These calculated values have been blurred a little, so none is exact

With approximate HSE06, we obtain for the Vac_O–H_i pair in corundum (alumina) a binding energy E_b (Vac_O′′ + H_i′ -> (Vac_O-H_i)′′′, positive means attraction) of 0.25 eV.

With approximate HSE06, we obtain for the Al_Hf–F_i pair in monoclinic hafnium oxide (P2_1/c) (remark: Al_Hf–F_i(0) can rearrange into a lower defect; Al_Hf–F_i can rearrange into a lower defect; the host may rearrange around F_i(0); F_i can rearrange into a lower defect) a binding energy E_b (Al_Hf^× + F_i^× -> (Al_Hf-F_i)^×, positive means attraction) of 2.02 eV.

With approximate HSE06, we obtain for S on N's site next to Si on Al's site in wurtzite AlN (P63mc) a binding energy E_b (S_N^× + Si_Al^• -> (S_N-Si_Al)^•, positive means attraction) of 0.47 eV.

Calculations on the As_Si–F_i pair in diamond cubic silicon (Fd-3m) with approximate HSE06 yield a binding energy E_b (As_Si^• + F_i^• -> (As_Si-F_i)^••, positive means attraction) of -0.47 eV.

Calculations on the Ge_Si–Ge_Si pair in 4H-silicon carbide (P6_3mc) with approximate HSE06 yield a binding energy E_b (Fermi energy at mid-gap, positive means attraction) of 0.06 eV.

Calculations on Ge on Ga's site next to O on N's site in wurtzite GaN (P63mc) with approximate HSE06 yield a binding energy E_b (neutral defects, positive means attraction) of -0.1 eV.

With approximate HSE06, we obtain for Hf on Zr's site next to Ta on Zr's site in monoclinic ZrO2 (P21/c) a binding energy E_b (Fermi energy at mid-gap, positive means attraction) of 0.28 eV.

With approximate HSE06, we obtain for the Ga_In–Si_In pair in bixbyite indium oxide a binding energy E_b (Ga_In^× + Si_In^• -> (Ga_In-Si_In)^•, positive means attraction) of -0.11 eV.